- ZnSc3N2 in P63/mmc, neutral nitrogen vacancy defect (v_N), N-rich: ML-DFT-r2SCAN formation enthalpy 4.6 eV
- Ba3Mg4Zn6Co2O15 in Pmmn, neutral oxygen vacancy defect (v_O), O-rich: ML-DFT-r2SCAN formation enthalpy 4.6 eV
- La21Sc8C12Bi7 in Fm-3m, neutral bismuth vacancy defect (v_Bi), Bi-rich: ML-DFT-r2SCAN formation enthalpy 3.7 eV
- SrMg6Zn3 in P21/m, neutral strontium vacancy defect (v_Sr), Sr-rich: ML-r²SCAN+rVV10 formation enthalpy 2.3 eV
- LaRh2Sr2 in P4/nmm, neutral lanthanum vacancy defect (v_La), La-rich: ML-DFT-r2SCAN formation enthalpy 3.1 eV
- In2PoS4 in I4/m, neutral S vacancy, S-rich: ML-DFT-r2SCAN formation enthalpy 2.0 eV
- Zr2InN in R-3m, neutral indium vacancy defect (v_In), In-rich: ML-DFT-r2SCAN formation enthalpy 2.3 eV
- Cs3KMg8Sc4O16 in P-1, neutral oxygen vacancy defect (v_O), O-rich: ML-r²SCAN+U formation enthalpy 6.6 eV
- Pb12Ti11TcO35Cl in P4mm, neutral oxygen vacancy defect (v_O), O-rich: ML-DFT-r2SCAN formation enthalpy 4.5 eV
- Ta12BaN7 in Amm2, neutral barium vacancy defect (v_Ba), Ba-rich: ML-DFT-r2SCAN formation enthalpy 2.0 eV
- Ba2CaTeO6 in R-3, neutral O vacancy, O-rich: ML-DFT-r2SCAN formation enthalpy 4.1 eV
- MgCdSi2As4 in I-4, neutral As vacancy, As-rich: ML-DFT-r2SCAN formation enthalpy 2.9 eV